{"formula": "Mn4TeBr6", "sg": "Imm2, No. 44", "xc": "ML-r2SCAN+rVV10", "effective mass of electrons [m₀]": 1.54}
{"formula": "Rb2Ra3Cu2Sb2S10", "sg": "C2/m, No. 12", "xc": "ML-r2SCAN+rVV10", "effective mass of electrons [m₀]": 1.24}